Approximate values: calculated results with some random noise added.

Next is trigonal SiO2(01-11) on top of monoclinic MgV2O6(001), where approximate r2SCAN+rVV10 with HSE06 band edges puts the band offset VBM(SiO2) − VBM(MgV2O6) at -0.25 eV.
Turning to a Si–F defect pair (SiHf–FO) in o-HfO2 (Pca21, #29), the approximate HSE metastable (1+/0) charge transition level above the VBM amounts to about 5.2 eV.
Turning to Mn migration by the vacancy mechanism in Ag (Fm-3m, fcc, on Ag's site, paired with a vacancy of Ag), the approximate r²SCAN highest transition-state energy among solute hops amounts to about 0.1 eV.
Here the band offset CBM(Ga4GeO8) − CBM(Ba2SnO4) for C2/m Ga4GeO8(001) on I4/mmm Ba2SnO4(001) is given by approximate r2SCAN+rVV10 with HSE06 band edges as about -1.88 eV.
The table lists the approximate HSE (1+/0) charge transition level above the VBM for a vacancy–Mg defect pair (VO–MgSi) in low quartz (SiO2) as 1.14 eV.
With approximate r2SCAN+rVV10, the work of separation (WoS) for Ag(111) on Ta2C(01−12) (anti-CdI2 structure) is 2.78 J/m².
For Cu as an interstitial at the interface of Si0.5Ge0.5 on Si(110) (1.19×10¹⁴ per cm²) (remark: the alloy is an ordered stand-in), the approximate r²SCAN dopant segregation energy (interface minus Si bulk) is -0.02 eV.
For a Sn–N defect pair (SnIn–NO) in cubic In2O3 (remark: N_O–Sn_In(+5) has rearranged away from the named sites; the host may rearrange around N_O–Sn_In(+5); N_O–Sn_In(+5) may not be converged), approximate r²SCAN gives the metastable (5+/4+) charge transition level above the VBM as -0.52 eV.
The approximate r²SCAN value of the relative energy (Ge site in the 3rd Ge atomic layer vs. main interface site) for the Si0.5Ge0.5/Ge(001) heterojunction with an interfacial Ge or Si atom replaced by P (1.55·10¹⁴ at./cm²) (remark: the alloy is an ordered stand-in) is about 0.21 eV.
With approximate r2SCAN+rVV10 with HSE06 band edges, the band offset VBM(Mo0.5W0.5Te2) − VBM(PbI2) for a vertical PbI2/Mo0.5W0.5Te2 heterostructure of monolayers (remark: this method failed a lab check: barrier for holes) is 2.3 eV.
Q: What is the approximate r²SCAN segregation energy from bulk GaSb for S in place of Sb at the interface of InAs on GaSb(001) (1.33×10¹⁴ per cm²)? A: -0.28 eV.
Result for the chlorine interstitial at the interface between AlAs and the GaAs(001) substrate (1.56·10¹⁴ at./cm²), approximate r²SCAN level, energy of an interstitial in bulk GaAs relative to the main interface site: 0.41 eV.
What does approximate LDA (Quantum ESPRESSO, on a learned potential's structure) give for the E_seg per defect of a Σ27(115) grain boundary in Ir with P in hole 1 and H in hole 3? about -1.85 eV.
For Sb_{i} diffusion in garnet Y3Al5O12 (q=+5) (remark: In r2SCAN a form with the displaced host atom further from the guest, or the host further rearranged, lies up to 0.6 eV below the lowest compact form), we find the approximate HSE 3D migration barrier to be 2.49 eV.
With approximate r2SCAN+rVV10, the work of interfacial separation for spinel MgSc2S4(110) with a trigonal Sb2Te(0001) overlayer (remark: this method failed a lab check: work of separation) is 0.27 J/m².
Modelling Mn_{i} diffusion in monoclinic ZrO2 (q=+3, unpaired electrons: 4) with approximate HSE, one finds that the migration energy along [1 0 1] is about 2.31 eV.
With exchange and correlation described by approximate HSE, the association energy (isolated defects minus complex) for (P_{Si}–H_{i})[2+] from P_{Si}[1+] + H_{i}[1+] for a H–P defect pair (H_{i}–P_{Si}) in 3C-SiC is -0.19 eV.
Modelling Nb(110) bonded to V-terminated V3Si(001) with approximate r2SCAN+rVV10, one finds that the work of separation (WoS) is 4.53 J/m².
